Rough figures, taken from calculations and perturbed at random

Q: What does approximate HSE06 give for interstitial Li next to Al on the Hf sublattice in baddeleyite-type HfO2?
A: The binding energy, neutral complex from neutral partners is 5.31 eV.

Q: What does approximate HSE06 give for the Mg_Ga-Si_Ga complex in wurtzite GaN?
A: The binding energy at E_F = mid-gap is 0.51 eV.

Q: What does approximate HSE06 give for the first-neighbour pair formed by one Al atom in place of a host C atom and As at a site normally held by C in diamond?
A: The binding energy of the +1 complex is 0.06 eV.

Q: What does approximate HSE06 give for the Sb_Si-H_i pair in diamond cubic Si?
A: The binding energy evaluated at mid-gap is 0.73 eV.